Estimated by a model fitted to DFT

Compound & Functional & Remark & Interfacial work of separation [J m-2] \\
\hline
rhombohedral LaCuO$_2$(01$\bar{1}$2) grown on triclinic Nb$_2$Se$_9$(001) & estimated r2SCAN+rVV10 & - & 0.38 \\
tetragonal SrS$_2$(001) grown on half-Heusler YNiSb(110) & estimated r2SCAN+rVV10 & - & 2.47 \\
Fm-3m Co(100) on P-62m TaN(11-20) & estimated r2SCAN+rVV10 & - & 3.06 \\
tetragonal Nb$_5$Te$_4$(110) grown on cubic BaF$_2$(110) & estimated r2SCAN+rVV10 & this method failed a lab check: work of separation & 0.4 \\